NiAl(110)/ZnAl2O4(100) contact, coincidence cell 3 by ML-r2SCAN+rVV10 with HSE06 band edges (remark: this method failed a lab check) => electron barrier height 2.27 eV
Bi(0001)/Ag2ZnSiS4(010) contact by ML-r2SCAN+rVV10 with HSE06 band edges (remark: this method failed a lab check) => electron barrier height 1.20 eV
Zr(10-11)/Cu2CdSiSe4(010) contact by ML-r2SCAN+rVV10 with HSE06 band edges (remark: this method failed a lab check) => electron barrier height 0.57 eV
Pt(111)/Nb2Se9(001) contact by ML-r2SCAN+rVV10 with HSE06 band edges (remark: this method failed a lab check) => electron barrier height 0.87 eV
Ag(100)/SnS2(0001) contact by ML-r2SCAN+rVV10 with HSE06 band edges (remark: this method failed a lab check) => electron barrier height 0.31 eV
TaN(10-10) (P-62m)/LiZnP(110) contact by ML-r2SCAN+rVV10 with HSE06 band edges (remark: this method failed a lab check) => electron barrier height 0.83 eV
Pm-3m FeCo(110) on I-42d CuPN2(100) by ML-r2SCAN+rVV10 with HSE06 band edges (remark: this method failed a lab check) => electron barrier height 2.23 eV
Fm-3m CoSi2(111) on P-421m BaS3(001) by ML-r2SCAN+rVV10 with HSE06 band edges (remark: this method failed a lab check) => electron barrier height 0.98 eV